Machine-learning estimates for known or invented materials (not first-principles results)

Task: estimate the ML-r²SCAN+rVV10 result for Cs3La7Ho2RuCl21 in C2/m, no. 12 (remark: without LO-TO splitting).
Answer: highest Γ-point phonon frequency 276 cm^-1

Q: What does ML-r2SCAN give for SrY4S7 in Cm, no. 8 (remark: without LO-TO splitting)?
A: The highest Γ-point phonon frequency is 332 cm^-1.